These calculated values have been blurred a little, so none is exact.

Within the approximate HSE approximation, the binding energy (positive if they attract) (between neutral defects) for a Ga antisite on the Zn site neighboring a H interstitial in IGZO (InGaZnO4) (P2/m, an ordered alloy) takes the value -0.40 eV.
Based on approximate HSE, the binding energy (positive if they attract) (between neutral defects) for a Ge dopant on an Al site neighboring a S dopant on a N site in wurtzite aluminum nitride (P6_3mc) is estimated at 2.63 eV.
Our approximate HSE estimate of the binding energy (positive if they attract) (between neutral defects) for N on a lattice site neighboring Si on a lattice site in cubic diamond (carbon) is 1.22 eV.
The approximate HSE result for the binding energy (positive if they attract) (between neutral defects) of a La dopant on a Hf site neighboring a P dopant on a Si site in hafnium orthosilicate (HfSiO4) (I4_1/amd) is about 6.40 eV.
For Zn on a lattice site neighboring a Co interstitial in c-silicon, we find the approximate HSE binding energy (positive if they attract) (between neutral defects) to be 2.08 eV.
